- V2CAs2 (space group R-3m), (11-20) surface: an ML model of the study of adsorption in HSE06+D4 (starting from r2SCAN's structures) adsorption energy of COOH by HSE06+D4 -1.53 eV
- Co3Ga2Ge (100) surface (space group Cmmm): an ML model of the study of adsorption in HSE06+D4 (starting from r2SCAN's structures) adsorption energy of Cl by HSE06+D4 -1.14 eV
- Al2Fe12PdRh (space group P4/mmm), (001) surface: ML-RPBE adsorption energy of H by RPBE -0.26 eV
- Ca4MgO3 (space group Cmcm), (061) surface: ML-RPBE adsorption energy of N by RPBE -1.05 eV
- Au2Pd (space group P-62m), (30-32) surface: an ML model of the study of adsorption in HSE06+D4 (starting from r2SCAN's structures) adsorption energy of O by HSE06+D4 2.29 eV
- Zr4IrZn (101) surface (space group I422): an ML model of the study of adsorption in HSE06 (starting from r2SCAN's structures) adsorption energy of C by HSE06 0.69 eV
- Mg2FePt9 (001) surface (space group P4/mmm): an ML model of the study of adsorption in HSE06+D4 (starting from r2SCAN's structures) adsorption energy of H by HSE06+D4 -0.78 eV
- Co2TiY (110) surface (space group Fm-3m): an ML model of the study of adsorption in HSE06+D4 (starting from r2SCAN+rVV10's structures) adsorption energy of CO by HSE06+D4 -2.79 eV
- Ni5SnSi (001) surface (space group P4/mmm): ML-DFT (r2SCAN) adsorption energy of O by r2SCAN -0.24 eV
- CaPd2Ge2 (space group I4/mmm), (103) surface: ML-RPBE adsorption energy of CH3 by RPBE 0.91 eV
- Cu2Al13 (-113) surface (space group P-1): ML-RPBE adsorption energy of H by RPBE 0.07 eV
- Sr9As2 (010) surface (space group Pbam): an ML model of the study of adsorption in HSE06 (starting from r2SCAN's structures) adsorption energy of H by HSE06 -0.89 eV
- C23H16S (11-2) surface (space group P-1): ML-DFT (r2SCAN) adsorption energy of NH3 by r2SCAN -0.73 eV
- Ca2HfN2 (01-13) surface (space group P-3m1): ML-RPBE adsorption energy of C by RPBE 2.65 eV
- Ba6CaI2F12 (0001) surface (space group P-6): an ML model of the study of adsorption in HSE06+D4 (starting from r2SCAN's structures) adsorption energy of O by HSE06+D4 2.25 eV
- Sr2V5Al3 (10-110) surface (space group R-3m): an ML model of the study of adsorption in HSE06+D4 (starting from r2SCAN's structures) adsorption energy of H by HSE06+D4 -1.06 eV
- Ta3VW (201) surface (space group C2/m): ML-DFT (r2SCAN) adsorption energy of H by r2SCAN -1.12 eV
- ZrIr3 (space group Pm-3m), (111) surface: ML-RPBE adsorption energy of O by RPBE -0.29 eV
- YTh2ON2 (10-13) surface (space group P-3m1): an ML model of the study of adsorption in HSE06 (starting from r2SCAN's structures) adsorption energy of H by HSE06 -1.09 eV
- In2Ga3P3S3 (111) surface (space group Pmm2): an ML model of the study of adsorption in HSE06 (starting from r2SCAN's structures) adsorption energy of N by HSE06 1.14 eV
- ZrC (space group Fm-3m), (100) surface: an ML model of the study of adsorption in HSE06+D4 (starting from r2SCAN's structures) adsorption energy of H by HSE06+D4 -0.75 eV
- NaLaCdTe3 (010) surface (space group Cmcm): an ML model of the study of adsorption in HSE06 (starting from r2SCAN+rVV10's structures) adsorption energy of H by HSE06 1.55 eV
- Ba4Zn (211) surface (space group Pm-3m): ML-RPBE adsorption energy of CO by RPBE -1.12 eV
- Ca3Mg7Pd4 (112) surface (space group C2/m): ML-RPBE adsorption energy of H by RPBE -0.31 eV
- Sc2Cu2B2Te3S4 (210) surface (space group P2_12_12_1): ML-RPBE adsorption energy of O by RPBE 0.09 eV
- Ba2MgS3 (013) surface (space group Pnma): ML-RPBE adsorption energy of H by RPBE 1.41 eV
- ordered Zn0.5Cd0.5B (110) surface (space group I4_1/amd): an ML model of the study of adsorption in HSE06+D4 (starting from r2SCAN's structures) adsorption energy of H by HSE06+D4 -0.50 eV
- Zr2SeS2 (110) surface (space group C2/c): ML-RPBE adsorption energy of OH by RPBE -1.36 eV
- Sc6Ni21Sn3SbP12 (02-21) surface (space group R3): ML-RPBE adsorption energy of Cl by RPBE -1.64 eV
- TiTa6Ru2 (40-1) surface (space group C2/m): ML-BEEF-vdW, on RPBE's structures adsorption energy of OOH by BEEF-vdW 1.68 eV
- Ta2AgAs (100) surface (space group P2_1/m): an ML model of the study of adsorption in HSE06+D4 (starting from r2SCAN's structures) adsorption energy of H by HSE06+D4 -0.49 eV
- Zn7In8Te13As2 (110) surface (space group I4/mmm): an ML model of the study of adsorption in HSE06 (starting from r2SCAN+rVV10's structures) adsorption energy of S by HSE06 -0.03 eV